A machine-learned model estimated all of the following values to approximate the stated functional; they are not calculations or measurements. Some random noise has been added.

The work of separation (relaxed, with the impurity staying on whichever surface gives the lower energy) that estimated r2SCAN+rVV10 assigns to an overlayer of bismuth(0001) on W-terminated ditungsten boride (001) (CuAl2 structure) with 4.9 Mg atoms per square nanometre at the buried interface (remark: this method has passed no lab check, and failed one on pairs that react) is 2.73 J m⁻².
Estimated r2SCAN meta-GGA puts the work of separation for the niobium(110)/Ta-terminated ditantalum boride (001) (CuAl2 structure) interface with Zr impurities at 1.2e15 cm⁻² (remark: not checked against measurements) at 3.2 J m⁻².
Within the estimated r2SCAN meta-GGA approximation, the segregation energy per dopant atom for the ScNiSi/silicon(111) interface with one S atom in an interstitial position (remark: an idealized interface) takes the value about -1.66 eV.
Checked the estimated r2SCAN meta-GGA segregation energy per dopant atom for C on the Si sublattice in the interfacial region of amorphous Y0.9Hf0.1O1.55/SiGe3(001) (remark: an idealized interface; a learned potential made the glass) and got -1.30 eV.
For P on O's site next to W on Ga's site in InGaZnO4 (P2/m, an ordered alloy), estimated HSE06 hybrid DFT gives the complex binding energy (neutral pair from neutral constituents, isolated defects minus complex) as 0.41 eV.
In the estimated r2SCAN meta-GGA description of an interstitial N atom at the vanadium tetraphosphide/SiGe(001) interface (remark: an idealized interface), the interfacial dopant segregation energy is about -1.70 eV.
At the estimated r2SCAN meta-GGA level, the relaxed work of separation (impurity left on the energetically preferred surface) for silver(001) bonded to zirconia(-111) (baddeleyite structure) with B at 1 monolayer coverage in between (remark: not checked against measurements) is 0.91 J m⁻².
Question: For the nearest-neighbour pair of the Au_Mo substitutional defect and a single Ge atom replacing Mo in 1L molybdenum diselenide, what is the neutral-pair binding energy in estimated HSE06 hybrid DFT? Answer: 1.46 eV.
The relaxed adhesion energy (work per area to split the interface, minimized over which surface keeps the impurity) obtained with estimated r2SCAN+rVV10 for a film of magnesium(0001) on hafnium oxide (-111) (baddeleyite structure) with 9.2 atoms of O per square nanometre at the interface (remark: this method failed a lab check: a work of adhesion's change between two substrates) is about 2.43 J m⁻².
Property: defect-pair binding energy (all species neutral, positive for attraction); system: the first-neighbour pair formed by the Nb adatom and an adsorbed Ni atom in 1L molybdenum ditelluride; estimated HSE06 hybrid DFT value: 2.2 eV.
Entry for substitutional Al on the Si site at the plane of contact between divanadium carbide and silicon(001) (remark: an idealized interface): estimated r2SCAN meta-GGA interfacial dopant segregation energy = -1.74 eV.
System: the Co(Si)–Sb(Si) pair in zinc blende Si0.5Ge0.5 (#216, ordered alloy phase); functional: estimated HSE06 hybrid DFT; pair binding energy (positive = bound) for neutral defects: 1.5 eV.
In this work, the binding energy (positive if they attract) (between neutral defects) for a complex of a Sn-for-Sr substitution and a missing Sr atom in tetragonal strontium titanium trioxide (I4/mcm) at the estimated HSE06 hybrid DFT level is 2.49 eV.
